Surrogate-model predictions

Compound  Symmetry  System  Method  Remark  Result
zinc-blende cadmium telluride  -  interstitial tantalum (Ta(i)) diffusion, q = +1  ML-HSE06  -  migration barrier 1.09 eV
Ga2O3  C2/m  Au migration by the interstitial mechanism, β-phase, charge -1  ML-estimated HSE06  -  migration barrier 0.8 eV
wurtzite aluminum nitride  -  interstitial manganese (Mn(i)) diffusion, q = 0  surrogate HSE06  -  migration barrier 1.24 eV
anatase titanium dioxide  I41/amd, No. 141  Ti(i)-K(i) complex  estimated HSE06  -  binding energy E_b (K(i) (q = +1) + Ti(i) (q = +4) ⇌ (K(i)-Ti(i)) (q = +5), isolated defects minus complex) -0.29 eV
diamond-cubic germanium  -  Zn(Ge)-In(Ge) complex  ML-HSE06  -  binding energy E_b (In(Ge) (q = -1) + Zn(Ge) (q = -2) + 2 h⁺ ⇌ (In(Ge)-Zn(Ge)) (q = -1), isolated defects minus complex) 0.06 eV
corundum aluminum oxide  -  interstitial cobalt (Co(i)) diffusion, q = 0  ML-r2SCAN  -  migration barrier 1.76 eV
Si2N2O  Cmc21  In on Si's site next to a vacancy of O  surrogate HSE06  shallow levels aren't counted  (+/-) level relative to the valence band maximum 2.23 eV
ZnTe  F-43m  B on Zn's site next to Y on Zn's site  ML-estimated HSE06  shallow levels aren't counted  (2+/0) level relative to the valence band maximum 1.71 eV
alpha-quartz silica  P3221, No. 154  N(i)-I(O) complex  surrogate HSE06  -  binding energy E_b (I(O) (q = +1) + N(i) (q = 0) ⇌ (I(O)-N(i)) (q = +1), isolated defects minus complex) 1.02 eV
β-Si3N4  P63/m  C on N's site next to S on N's site  surrogate HSE06  shallow levels aren't counted  (+/0) level relative to the valence band maximum 1.36 eV
m-hafnia  -  Zr(Hf)-Na(Hf) complex  estimated HSE06  -  binding energy E_b (neutral pair from neutral constituents, isolated defects minus complex) 0 eV
ZB gallium arsenide  -  V(Ga)-Sc(Ga) complex  surrogate HSE06  -  binding energy E_b (Sc(Ga) (q = 0) + V(Ga) (q = -2) ⇌ (Sc(Ga)-V(Ga)) (q = -2), isolated defects minus complex) 0.16 eV
wurtzite gallium nitride  P63mc, No. 186  N(i)-La(Ga) complex  ML-estimated HSE06  -  binding energy E_b (La(Ga) (q = 0) + N(i) (q = -1) ⇌ (La(Ga)-N(i)) (q = -1), isolated defects minus complex) 0.38 eV
cuprite copper(I) oxide  -  Be(i)-Mo(Cu) complex  surrogate HSE06  -  binding energy E_b (p-type limit, E_F = E_v, isolated defects minus complex) -1.12 eV
bulk 2H-tungsten diselenide  -  interstitial bromine (Br(i)) diffusion, q = +1  ML-predicted r2SCAN  -  migration barrier 0.79 eV
3C-silicon carbide  -  diffusion of silicon-site tungsten via silicon vacancies, q = -1  ML-r2SCAN  -  migration barrier 4.07 eV
diamond cubic Si  Fd-3m  interstitial F next to interstitial Fe  estimated HSE06  -  binding energy E_b (F(i) (q = -1) + Fe(i) (q = +1) ⇌ (F(i)-Fe(i)) (q = 0), isolated defects minus complex) 1 eV
B4 zinc oxide  -  Mn(Zn)-Li(Zn) complex  ML-HSE06  -  binding energy E_b (Li(Zn) (q = -1) + Mn(Zn) (q = +2) ⇌ (Li(Zn)-Mn(Zn)) (q = +1), isolated defects minus complex) 1.11 eV
cubic yttria  -  K(i)-Sc(Y) complex  ML-estimated HSE06  -  binding energy E_b (Sc(Y) (q = -1) + K(i) (q = 0) ⇌ (Sc(Y)-K(i)) (q = -1), isolated defects minus complex) 0.54 eV
MoS2  P63/mmc  Te migration by the interstitial mechanism, bulk 2H, charge +2  ML-HSE06  -  migration barrier 1.03 eV
zinc-blende indium phosphide  F-43m, No. 216  Cu(i)-Si(P) complex  ML-predicted HSE06  -  binding energy E_b (n-type limit, E_F = E_c, isolated defects minus complex) 0.54 eV
diamond-cubic carbon  -  interstitial cobalt (Co(i)) diffusion, q = +3  ML-r2SCAN  -  migration barrier 2.92 eV
rutile tin dioxide  -  Mg(Sn)-Mg(Sn) complex  ML-predicted HSE06  -  binding energy E_b (Mg(Sn) (q = -1) + Mg(Sn) (q = -1) ⇌ (Mg(Sn)-Mg(Sn)) (q = -2), isolated defects minus complex) 0.88 eV
hexagonal boron nitride  -  Be(i)-Y(B) complex  ML-estimated HSE06  shallow levels aren't counted  (2+/+) level relative to the valence band maximum 2.77 eV